Machine-learning estimates, not calculations

film of Mo2B(101) on Hf3Te2(001) by ML-estimated r2SCAN+rVV10 → ideal work of separation 1.5 J/m2
P63/mmc Ru(0001) on R-3m Bi2Te2S(0001) by ML-estimated r2SCAN+rVV10 (remark: this method failed a lab check: work of separation) → ideal work of separation 1.65 J/m2
Pm-3m YbHg(110) on C2/m Ga4GeO8(20-1) by ML-estimated r2SCAN+rVV10 (remark: this method failed a lab check: work of separation) → ideal work of separation 1.44 J/m2
Hf(0001) on TiAl-terminated Ti3AlC(001) by ML-estimated r2SCAN+rVV10 (remark: this method has passed no lab check, and failed one on pairs that react) → ideal work of separation 3.46 J/m2
film of cubic La(111) on Ir(110) by ML-estimated r2SCAN+rVV10 → ideal work of separation 4.96 J/m2
film of GdSb(100) on LaMg3(111) by ML-estimated r2SCAN+rVV10 → ideal work of separation 1.91 J/m2
film of Co2MnSi(211) on TbMg(100) by ML-estimated r2SCAN+rVV10 → ideal work of separation 3.32 J/m2
I4/mmm In(101) on I4/m Ti5Se4(110) by ML-estimated r2SCAN+rVV10 → ideal work of separation 0.91 J/m2
film of CaF2(111) on BAs(111)A by ML-estimated r2SCAN+rVV10 → ideal work of separation 0.32 J/m2
film of NaHoS2(0001) on HfO2(010) [Pbca] by ML-estimated r2SCAN+rVV10 → ideal work of separation 0.56 J/m2
film of NdGa2(0001) on MgCl2(0001) by ML-estimated r2SCAN+rVV10 (remark: this method failed a lab check: work of separation) → ideal work of separation 0.46 J/m2
film of Ti2AlC(0001) on Sb2Te(0001) by ML-estimated r2SCAN+rVV10 → ideal work of separation 2.34 J/m2